Predictions of a model fitted to DFT for possibly hypothetical materials (not simulated directly):

[ML-r2SCAN meta-GGA] Fe₆PtIr (R3): bare plasma frequency ω_pl = 4.6 eV
[ML-HSE06 hybrid DFT] Cs₃PS₃ (I4̄2m): predicted electronic band gap = 3.0 eV
[ML-r2SCAN meta-GGA] BaCu₂Se₂ (P31m): effective mass of a hole (m*_h) = 0.7 m_e
[ML-r2SCAN meta-GGA] Cu₃V₂O₈ (P1̄), single Cu ↔ V site swap, charge: 0: total energy change on exchanging the positions of two nearby atoms = 2.8 eV
[ML-HSE06 hybrid DFT] SrCa2(PO4)2 (R-3): electronic part of the relative permittivity (ε_el) = 2.9
[ML-r2SCAN meta-GGA] BaZn₂F₆ (P4/mmm) (remark: without LO-TO splitting): maximum zone-center phonon frequency (no LO-TO splitting) = 485 cm-1
[ML-r2SCAN meta-GGA] PtTl (100) surface (Pm3̄m): work function φ = 3.9 eV
[ML-r2SCAN+rVV10] UAs₂O₇ (Imm2): predicted electronic band gap = 1.8 eV
[ML-r2SCAN meta-GGA] ZrFe₃BiAs₄Pd (R3̄m): B_0 = 87 GPa
[ML-HSE06 + spin-orbit coupling] GaSb₀.₁₈₇₅As₀.₈₁₂₅/Al₀.₁₂₅Ga₀.₈₇₅As₀.₇₅P₀.₂₅ heterojunction on a (001) Si₀.₄₆₈₇₅Ge₀.₅₃₁₂₅ substrate (remark: this method failed a lab check): VBO (GaAs₀.₈₁₂₅Sb₀.₁₈₇₅ relative to Al₀.₁₂₅Ga₀.₈₇₅As₀.₇₅P₀.₂₅) = 0.5 eV
[ML-r2SCAN meta-GGA] PtAlSi (P4/nmm): B_0 = 160 GPa
[ML-r2SCAN meta-GGA] Mg₃ZnHg₂S₆ (R3) (remark: without LO-TO splitting): maximum zone-center phonon frequency (no LO-TO splitting) = 358 cm-1
[ML-r2SCAN meta-GGA] Ba₃Sr₃Al₁₃Sn₁₃ (P6̄2m): predicted electronic band gap = 0.0 eV
[ML-DFT (PBEsol)] ZrGeC₂ (101̄4) surface (R3̄m): work function φ = 4.2 eV
[ML-r2SCAN meta-GGA] ZrPd3Zn2 (P4/mmm): bare plasma frequency ω_pl = 5.0 eV
[ML-r2SCAN meta-GGA] FrNp₂Ag₁₀F₁₀ (Ima2): predicted electronic band gap = 0.0 eV
[ML-r2SCAN+rVV10 with HSE06 band edges] monolayer arsenene on Tl(10-10) (remark: this method failed a lab check): n-type Schottky barrier = 0.5 eV
[ML-r2SCAN with HSE06 band edges] V2C on CdSe(0001) (remark: this method failed a lab check): n-type Schottky barrier = -0.5 eV
[ML-r2SCAN meta-GGA] CuZnTl (P6₃/mmc), Tl_Zn–Zn_Tl double antisite, charge: 0: total energy change on exchanging the positions of two nearby atoms = 0.5 eV
[ML-HSE06 on a learned potential's paths] BaGe2 (Pnma), Ba migration by the vacancy mechanism, path: the easiest: diffusion energy barrier = 1.0 eV
[ML-r2SCAN+rVV10] PtIrTe₄ (C2/m): B_0 = 62 GPa
[ML-r2SCAN meta-GGA] Ba₃Ca₆SeO₁₁ (100) surface (Aea2): IP = 3.3 eV
[ML-HSE06 + spin-orbit coupling] In₀.₅Ga₀.₅As₀.₉₃₇₅P₀.₀₆₂₅/Ga₀.₈₁₂₅In₀.₁₈₇₅As heterojunction on a (110) In₀.₅₆₂₅Ga₀.₄₃₇₅As substrate (remark: this method failed a lab check): CBO (In₀.₁₈₇₅Ga₀.₈₁₂₅As relative to In₀.₅Ga₀.₅As₀.₉₃₇₅P₀.₀₆₂₅) = -0.1 eV
[ML-r2SCAN with HSE06 band edges] K2P3 (Fmmm), Ti on P's site (remark: further charges may be stable): (0/-) defect level above the top of the valence band = 1.2 eV